Formula; Space group; Functional; Result
MgNi32Ge2As4; Cm; ML-DFT-r2SCAN; plasma energy 2.42 eV
Hf2Ni21B6; Fm-3m, No. 225; ML-DFT-r2SCAN; plasma energy 2.88 eV
MgNi2Al2; P4/mbm, No. 127; ML-DFT-r2SCAN; plasma energy 4.88 eV
LaIrMg; P-62m, No. 189; ML-DFT-r2SCAN; plasma energy 2.90 eV
Ca2Y12Ga9Sn6; R3m, No. 160; ML-DFT-r2SCAN; plasma energy 1.74 eV
K3CrCl7; P21/c, No. 14; ML-r2SCAN+U+rVV10; plasma energy 0.50 eV
Ac2Al5SiGe; Pmm2, No. 25; ML-DFT-r2SCAN; plasma energy 4.06 eV
Ba3Zn8Fe8Ru; I4/mmm, No. 139; ML-DFT-r2SCAN; plasma energy 2.67 eV
Ti18Ga12Si5Os3Rh2; P-4m2; ML-DFT-r2SCAN; plasma energy 1.61 eV
Nb2MnNi9; P4/mmm, No. 123; ML-DFT-r2SCAN; plasma energy 2.15 eV
Cd4Ti8N7; R-3m, No. 166; ML-DFT-r2SCAN; plasma energy 3.31 eV
Pr3NiSn7; Amm2, No. 38; ML-DFT-r2SCAN; plasma energy 3.26 eV
Au2ZrCo9; R-3m, No. 166; ML-DFT-r2SCAN; plasma energy 3.86 eV
IrPd2Al; I4/mmm; ML-DFT-r2SCAN; plasma energy 4.59 eV
La3AsN; C2/m; ML-r2SCAN+rVV10; plasma energy 1.87 eV
IrNi3; Imm2, No. 44; ML-DFT-r2SCAN; plasma energy 4.96 eV
Pr2InS; R3m, No. 160; ML-DFT-r2SCAN; plasma energy 3.04 eV
Y2Ti4V3Ir2Au6; P4mm, No. 99; ML-DFT-r2SCAN; plasma energy 2.46 eV
V4Cr2RuRh; P21/c, No. 14; ML-DFT-r2SCAN; plasma energy 3.43 eV
PdGeAs; I-4m2, No. 119; ML-DFT-r2SCAN; plasma energy 4.12 eV
Ca3Ag2In; P4/mmm, No. 123; ML-DFT-r2SCAN; plasma energy 5.32 eV
Y4Pt3Ga16; P4/mmm, No. 123; ML-DFT-r2SCAN; plasma energy 3.40 eV
Ca6Y5Al4Zn13; I212121, No. 24; ML-DFT-r2SCAN; plasma energy 2.84 eV
ScGa4Co12Ge11; P-6m2; ML-DFT-r2SCAN; plasma energy 2.48 eV
Fe5OsAl2; Immm, No. 71; ML-DFT-r2SCAN; plasma energy 4.17 eV
Sr5Ca5MgInPd4; Fddd, No. 70; ML-DFT-r2SCAN; plasma energy 2.25 eV
Sr2CeMg5Zn4Au6; Cmmm, No. 65; ML-DFT-r2SCAN; plasma energy 3.79 eV
ScZr2InB; P4/mmm, No. 123; ML-DFT-r2SCAN; plasma energy 2.93 eV
Dy3Ga4Ge2IrRu2; I4mm, No. 107; ML-r2SCAN, from the Fermi surface; mean intraband plasma frequency 3.19 eV
La2P2Ge2N; Pm-3m, No. 221; ML-DFT-r2SCAN; plasma energy 4.47 eV
Al4CoRu3Rh3; Amm2, No. 38; ML-DFT-r2SCAN; plasma energy 3.75 eV
TaZrPdRu; F-43m; ML-DFT-r2SCAN; plasma energy 5.03 eV